However they are worded, all statements below give machine-learned estimates of the named method's results, not calculations or measurements. Some random noise has been added.

The short answer is that the ML-r2SCAN work of separation (relaxed, with the impurity staying on whichever surface gives the lower energy) for CuAu(101) bonded to Ti-ended aluminium diboride-type TiB2(0001) with 4.2e14 Mg atoms per square centimetre in between (remark: not checked against measurements) is 3.0 J/m².
Note on the Ru interstitial at the SiGe(110) face beneath a layer of V3Ge (remark: an idealized interface): segregation energy (best interface site versus semiconductor bulk, negative values favour pile-up) with ML-r2SCAN is about -2.39 eV.
For Pd(111) on RuO2(110) (rutile structure) with B at an areal density of 3.8 nm^-2 between them (remark: this method has passed no lab check, and failed one on pairs that react), ML-r2SCAN+rVV10 gives the relaxed adhesion energy (work per area to split the interface, minimized over which surface keeps the impurity) as 2.4 J/m².
For one Ru atom in an interstitial position directly beside Si at a site normally held by O in SrTiO3, we find the ML-HSE06 pair stabilization energy (energy saved by combining two neutral defects into a neutral complex) to be 3.31 eV.
In this work, the binding energy (energy released when two neutral defects form a neutral pair) for a substitutional O atom and S on a host lattice site in adjacent positions in the Si lattice at the ML-HSE06 level is about 2.2 eV.
Checked the ML-r2SCAN work of adhesion (energy per area to part the interface into relaxed surfaces, leaving the impurity where the energy is lower) for the Al(111)/VB(101) (CrB structure) junction incorporating Cl at a coverage of 0.30 ML (remark: not checked against measurements) and got 1.20 J/m².
